# Machine-learning estimates

ML-r2SCAN+U+rVV10 predicts that RbMnBrCl2 (R-3m, #166) has an electron density of states mass of 7.1 m_e.

ML-DFT (r2SCAN) gives HfTi2Pd4Sb4 (P31c, #159) (T = 300 K) a lattice thermal conductivity in 100 nm grains of 3.23 W/(m K).

ML-DFT (r2SCAN) gives NbNi2B4 (Immm, #71) an interband ε2 (0.75 eV) of 30.3.

ML-r2SCAN+rVV10 gives Ba2PCu (R3m, #160) an absorption of a small sphere in water (700 to 1350 nm) of 6.79 μm²/μm³.

ML-r2SCAN+rVV10 gives C12H8MnN8 (P21) a Poisson ratio of 0.346.

ML-r2SCAN shifted to the HSE06 gap+SOC predicts that CdAtBr (P3m1) has a refractive index at 589 nm of 2.48.

ML-DFT (r2SCAN) predicts that Sr2CuO2Br (R-3m, #166) has a cohesive energy of 4.64 eV/atom.

ML-r2SCAN+rVV10 gives SeI2O6 (C2/c, #15) a gap slope with pressure of -14 meV/GPa.